Surrogate-model predictions.

compound; method; remark; energy of formation [eV/atom]
amorphous (SiO₂)₀.₈₆₄(Bi₂O₃)₀.₁₃₆; ML-r2SCAN+rVV10; a learned potential made the glass; -2.64
amorphous Si₄₇N₄₇O₆ (at.%, mass density 3.317 g cm⁻³); ML-r2SCAN+rVV10; a learned potential made the glass; -1.04
amorphous (TiO₂)₀.₄₈₆(HfO₂)₀.₄₀₉(Nb₂O₅)₀.₁₀₅; ML-r2SCAN+rVV10; a learned potential made the glass; -3.36
amorphous Ta₁₂Te₆₇S₂₁ (at.%); ML-r2SCAN+rVV10; a learned potential made the glass; -0.14
amorphous Zn32In35Te33; ML-r2SCAN+rVV10; a learned potential made the glass; -0.23
amorphous (SiO₂)₀.₆₉(ZnO)₀.₃₁; ML-r2SCAN+rVV10; a learned potential made the glass; -2.62
amorphous Fe53P29Si13Zn5; ML-r2SCAN meta-GGA; a learned potential made the glass; -0.10
amorphous (In₂O₃)₀.₂₂(HfO₂)₀.₄₀₂(ZnO)₀.₃₇₈; ML-r2SCAN+rVV10; a learned potential made the glass; -2.45